La2Mg4Ga3Si in P-4m2, no. 115 by ML-DFT-r2SCAN → ρλ product along the best axis 17.9 ×10⁻¹⁶ Ω m²
NiMnFeSe3 in P21/m by ML-r²SCAN+rVV10 → ρλ product along the best axis 33.9 ×10⁻¹⁶ Ω m²
SrYNi2P2 in P6_3/mmc, no. 194 by ML-DFT-r2SCAN → ρλ product along the best axis 14.7 ×10⁻¹⁶ Ω m²
Ag2P5 in I4/mmm, no. 139 by ML-DFT-r2SCAN → ρλ product along the best axis 15.9 ×10⁻¹⁶ Ω m²
ordered Ba0.8Sr0.2Mg in P4/mmm, no. 123 by ML-DFT-r2SCAN → ρλ product along the best axis 18.4 ×10⁻¹⁶ Ω m²
Ta6VMo3W2 in P-42m, no. 111 by ML-DFT-r2SCAN → ρλ product along the best axis 8.5 ×10⁻¹⁶ Ω m²
Sr2CaLaCu in P4/mmm, no. 123 by ML-DFT-r2SCAN → ρλ product along the best axis 22.3 ×10⁻¹⁶ Ω m²
YFeGe2 in P2_1/m, no. 11 by ML-DFT-r2SCAN → ρλ product along the best axis 17.1 ×10⁻¹⁶ Ω m²
Mg3Zr8Ta4Al9 in P4/mmm, no. 123 by ML-DFT-r2SCAN → ρλ product along the best axis 18.0 ×10⁻¹⁶ Ω m²
Hf2N2Po in I4/mmm, no. 139 by ML-DFT-r2SCAN → ρλ product along the best axis 23.7 ×10⁻¹⁶ Ω m²
Cr4Nb3V in P4/mmm by ML-DFT-r2SCAN → ρλ product along the best axis 6.46 ×10⁻¹⁶ Ω m²
Hf2VSi4Ni9Pt2 in I4/mmm by ML-DFT-r2SCAN → ρλ product along the best axis 15.8 ×10⁻¹⁶ Ω m²
Sr2RuS4 in P-6m2, no. 187 by ML-DFT-r2SCAN → ρλ product along the best axis 28.5 ×10⁻¹⁶ Ω m²
Mg4Rh3Ga in I4/mmm, no. 139 by ML-DFT-r2SCAN → ρλ product along the best axis 13.0 ×10⁻¹⁶ Ω m²
LaRh2Sn4 in Pnma by ML-DFT-r2SCAN → ρλ product along the best axis 17.2 ×10⁻¹⁶ Ω m²
Ge3TeSe8 in R-3m by ML-r²SCAN+rVV10 → ρλ product along the best axis 99 ×10⁻¹⁶ Ω m²
AuZnGa2 in P2_1/m, no. 11 by ML-DFT-r2SCAN → ρλ product along the best axis 10.3 ×10⁻¹⁶ Ω m²
V11Se16 in P-1 by ML-DFT-r2SCAN → ρλ product along the best axis 129 ×10⁻¹⁶ Ω m²
Mn4Zn3Ga3Cu2Ni4Ir2 in P-3m1 by ML-DFT-r2SCAN → ρλ product along the best axis 13.2 ×10⁻¹⁶ Ω m²
NbFe2B2 in I4/mmm, no. 139 by ML-DFT-r2SCAN → ρλ product along the best axis 10.0 ×10⁻¹⁶ Ω m²
Rb3SbPu3S8 in R-3m, no. 166 by ML-r²SCAN+rVV10 → ρλ product along the best axis 117 ×10⁻¹⁶ Ω m²
PdPt2Au in P21212 by ML-DFT-r2SCAN → ρλ product along the best axis 6.36 ×10⁻¹⁶ Ω m²
BaCu2Ru in R-3m by ML-DFT-r2SCAN → ρλ product along the best axis 13.7 ×10⁻¹⁶ Ω m²
Ba6Rh2Pt in P-31m by ML-DFT-r2SCAN → ρλ product along the best axis 34.8 ×10⁻¹⁶ Ω m²